Estimated by a model fitted to DFT

ML-HSE06 gives a B_Hf substitution paired with C in place of one Hf atom in m-HfO2 a complex binding energy, B_Hf(0) + C_Hf(+1) → B_Hf–C_Hf(+1) of 1.53 eV.
ML-HSE06 hybrid DFT gives a F interstitial defect paired with a vanadium interstitial defect in monoclinic zirconia a binding energy (positive if they attract) (F_i(-1) + vanadium_i(0) → F_i–vanadium_i(-1)) of 0.28 eV.
surrogate HSE06 predicts that a H_i interstitial beside Zr at a C site in 4H-SiC has a binding energy for all-neutral constituents of 1.8 eV.
estimated HSE06 gives the nearest-neighbour pair of the Zr-on-In substitution and the Ga interstitial in crystalline InGaZnO4, with Ga and Zn ordered in rows a binding energy (positive if they attract) (Zr_In(+1) + Ga_i(+1) → Zr_In–Ga_i(+2)) of -0.19 eV.